In place of calculations or measurements, all entries below give a machine-learned model's estimate of what the named method would yield. Some random noise has been added.

In the ML-estimated HSE06 description of the Pd_i defect and one Bi atom in place of a host O atom in adjacent positions in the BeO (P63mc) lattice (remark: all defects neutral), the defect-pair binding energy is 6.0 eV.
The neutral-state binding energy for the nearest-neighbour configuration of Sr at a site normally held by Sc and a single S atom replacing O in bixbyite Sc2O3, according to ML-estimated HSE06, is 1.0 eV.
In the case of the Au(111)/VC(001) (rock salt structure) boundary decorated with 1.4e15 atoms/cm² of H (remark: not checked against measurements), the interfacial work of separation (both surfaces relaxed, impurity retained by the one that binds it more strongly) from ML-estimated r2SCAN is 0.13 J/m2.
This section concerns an interstitial Zr atom trapped by a monovacancy with two S substituted in its first shell in Ge (remark: all defects neutral), whose binding energy of the added interstitial in ML-estimated HSE06 is 3.1 eV.
[ML-estimated HSE06] The interstitial trapping energy (energy before capture minus energy after, neutral charge states throughout) for a single Cl interstitial added to a cluster of three C substituted next to a vacancy in Si is 4.9 eV.
The entry for a layer of Au(111) on a substrate of Ti-ended tetragonal perovskite-type PbTiO3(100) with 4.6 atoms of Mg per square nanometre sandwiched between them (remark: not checked against measurements) records the ML-estimated r2SCAN work of separation (relaxed, with the impurity staying on whichever surface gives the lower energy) as 1.7 J/m².
Note that the ML-estimated HSE06 neutral binding energy (referenced to the two isolated neutral defects, positive if pairing is favoured) for a complex of one Si atom in place of a host Ge atom and Br at a site normally held by Ge at nearest-neighbour separation in germanium is about 0.6 eV.
For a single H interstitial at the SiGe(001) face beneath a layer of CoSi (remark: an idealized interface), the energy of segregation (dopant at the optimal interface site minus dopant in the semiconductor) at the ML-estimated r2SCAN level of theory is -1.6 eV.
Evaluating the separation energy per unit area (after relaxation, impurity kept on the side that minimizes the energy) for La(111)/MnP-type PdSi(011) with 8.5e14 P atoms per square centimetre between film and substrate (remark: not checked against measurements) with ML-estimated r2SCAN gives about 1.4 J/m².
The predicted relaxed work of separation (cost per unit area of detaching the film, with the impurity on the more favourable face) for the interface between CuZn(110) and A-type sesquioxide-type La2O3(0001) containing Mn impurities at 1.2e15 cm⁻² (remark: not checked against measurements), using ML-estimated r2SCAN, is about 1.95 J/m2.
[ML-estimated HSE06] The pair binding energy for the Ta-on-Ge substitution in the first coordination shell of the Ge monovacancy in germanium (remark: all defects neutral) is 2.1 eV.
Note on the first-neighbour pair formed by the Si-on-Te substitution and a single Br atom replacing Te in ZnTe: association energy (energy released on pairing, with all species neutral) with ML-estimated HSE06 is about 1.71 eV.
